Machine-learning estimates, not calculations

Formula  Method  Remark  Ideal work of separation (W$_{sep}$) [J/m2]
Pm$\bar{3}$m MgAu(110)/Fd$\bar{3}$m Si(100) interface  ML-estimated r²SCAN+rVV10  this method failed a lab check: work of separation  1.96
P4/mmm CuAu(101)/P$\bar{3}$m1 SrMg$_2$As$_2$(0001) interface  ML-estimated r²SCAN+rVV10  this method failed a lab check: work of separation  1.35
P3$_1$21 BiPO$_4$(10$\bar{1}$0)/Fm$\bar{3}$m BaSe(100) interface  ML-estimated r²SCAN+rVV10  -  0.59
Fm$\bar{3}$m DyH$_2$(111)/P6$_3$/mmc CuS(0001) interface  ML-estimated r²SCAN+rVV10  -  2.81